Rough figures, taken from calculations and perturbed at random.

For crystalline Ti3V on amorphous ZrO2 with 7 O/nm² between them (remark: a learned potential made the glass), the unrelaxed W_sep at the approximate DFT-r2SCAN level of theory is about 3.62 J m⁻².
Method: approximate r²SCAN+rVV10; property: unrelaxed work of adhesion; structure: ML WS₂ in contact with Cr (100) (remark: the sheet didn't stay whole); value: 3.12 J m⁻².
The unrelaxed W_sep for the Mo₃Cr–ZrO₂ interface (remark: a learned potential made the glass), according to approximate DFT-r2SCAN, is about 3.2 J m⁻².
Within approximate DFT-r2SCAN, the unrelaxed W_sep for crystalline NbTiN2 on amorphous HfO2 with 2 O/nm² between them (remark: a learned potential made the glass) comes to about 2.76 J m⁻².
Approximate DFT-r2SCAN unrelaxed W_sep for the Ir₃Ti–Al₂O₃ interface (remark: a learned potential made the glass): about 1.9 J m⁻².
Within approximate DFT-r2SCAN, the unrelaxed W_sep for the RuSi–ZrO₂ interface (remark: a learned potential made the glass) comes to about 1.19 J m⁻².
Note that the approximate r²SCAN+rVV10 unrelaxed work of adhesion for ML TiS₃ in contact with Pt (111) is 1.59 J m⁻².
The approximate r²SCAN+rVV10 prediction for the unrelaxed work of adhesion of ML antimonene in contact with CoSi₂ (111) is 0.38 J m⁻².
For the unrelaxed W_sep of the Ga–HfSiO₄ interface (remark: a learned potential made the glass), approximate DFT-r2SCAN yields about 0.3 J m⁻².
The approximate DFT-r2SCAN result for the unrelaxed W_sep of the crystalline HfWC₂–HfO₂ interface (remark: a learned potential made the glass) is 2.30 J m⁻².
System: the crystalline NiRe–ZrO₂ interface, with 7 O/nm² at the interface (remark: a learned potential made the glass); functional: approximate DFT-r2SCAN; unrelaxed W_sep: 2.5 J m⁻².
